According to ML-HSE06 hybrid DFT, the CoMgO3(100) surface (space group Fddd, #70) (from the bulk band edges) has an ionisation energy of 7.49 eV.
According to ML-r2SCAN meta-GGA, the a-SiO2/a-HfO2 interface with Ti–Ca oxide interlayer (cation ratio 75:25) (remark: a learned potential made the glass; this method failed a lab check; the HfO2 is largely crystalline) has a threshold voltage shift ΔV_th of -0.266 V.
At the ML-r2SCAN meta-GGA level, the CoMnS3(001) surface (space group P2_1/c, #14) shows a surface energy of 0.41 J/m2.
According to ML-r2SCAN meta-GGA, Ta2HfSc2S (space group P4/nmm, #129) has an estimated electronic band gap of 0.00 eV.
According to ML-HSE06 hybrid DFT, the Mg2LiNaSb2(11-20) surface (space group P-6, #174) (from the bulk band edges) has an ionisation energy of 4.31 eV.
According to ML-r2SCAN+rVV10 with HSE06 band edges, Hf5Al3N (10-10) [P6_3/mcm] deposited on ZnGeAs2 (110) [I-42d] (remark: this method failed a lab check) has a barrier height Φ_Bn of 0.41 eV.
According to ML-r2SCAN+D4, the (10-1) surface of Y2OS2 (space group P-1) has an ionisation energy of 5.76 eV.
According to ML-r2SCAN+rVV10, CuAu(101) on Sr2TiO4(001) (K2NiF4 structure) (remark: this method failed a lab check) has a work of separation of 0.92 J/m2.